Machine-learning estimates, not calculations

Within ML-estimated r2SCAN+rVV10, Pnma SrNbO3(010) on P213 PdGa(100) is found to have a work per unit area to separate the interface into two free surfaces of 1.94 J/m². CuAu(001)/V3Sn(100) was studied in ML-estimated r2SCAN+rVV10, where its work per unit area to separate the interface into two free surfaces equals 3.8 J/m². palladium monosilicide (101)/Co2MnAl(111) was studied in ML-estimated r2SCAN+rVV10, where its work per unit area to separate the interface into two free surfaces equals 3.82 J/m². Within ML-estimated r2SCAN+rVV10, rhodium(111)/titanium monoxide (001) is found to have a work per unit area to separate the interface into two free surfaces of 3.71 J/m². Within ML-estimated r2SCAN+rVV10, Pmc21 InGaN2(100) [wurtzite (11-20)] on R-3 CaSnO3(01-12) is found to have a work per unit area to separate the interface into two free surfaces of 2.45 J/m². Within ML-estimated r2SCAN+rVV10, vanadium aluminum carbide (10-10)/tin(100) is found to have a work per unit area to separate the interface into two free surfaces of 1.53 J/m². Within ML-estimated r2SCAN+rVV10, beryllium(0001) on palladium silicide (10−11) (remark: this method has passed no lab check, and failed one on pairs that react) is found to have a reversible work per unit area to separate the interface into two free surfaces of 2.56 J/m². Within ML-estimated r2SCAN+rVV10, Fm-3m NbN(100) on P-6m2 GaSe(0001) (remark: this method failed a lab check: work of separation) is found to have a work per unit area to separate the interface into two free surfaces of 0.77 J/m². ErMg(100)/Zr3Te(110) was studied in ML-estimated r2SCAN+rVV10, where its work per unit area to separate the interface into two free surfaces equals 2.64 J/m². Within ML-estimated r2SCAN+rVV10, iron monoboride (001)/osmium(0001) is found to have a work per unit area to separate the interface into two free surfaces of 4.48 J/m². Fm-3m Cu(111) on P-4m2 HgCdTe2(100) [zincblende (110)] was studied in ML-estimated r2SCAN+rVV10 (remark: this method failed a lab check: work of separation), where its work per unit area to separate the interface into two free surfaces equals 1.29 J/m². P21/m ZrSe3(001) on Fd-3m La2Hf2O7(110) was studied in ML-estimated r2SCAN+rVV10, where its work per unit area to separate the interface into two free surfaces equals 0.36 J/m². platinum(100)/magnesium(10-10) was studied in ML-estimated r2SCAN+rVV10, where its work per unit area to separate the interface into two free surfaces equals 4.55 J/m². Within ML-estimated r2SCAN+rVV10, Nb(110) on MgTiO3(0001) (ilmenite structure) (remark: this method failed a lab check: a work of adhesion's change between two substrates) is found to have a reversible work per unit area to separate the interface into two free surfaces of 1.73 J/m². Within ML-estimated r2SCAN+rVV10, Co2MnSi(110)/Ba3SnO(110) is found to have a work per unit area to separate the interface into two free surfaces of 1.21 J/m². Within ML-estimated r2SCAN+rVV10, gallium(II) sulfide (0001)/barium hexafluorosilicate (11-20) is found to have a work per unit area to separate the interface into two free surfaces of 0.21 J/m².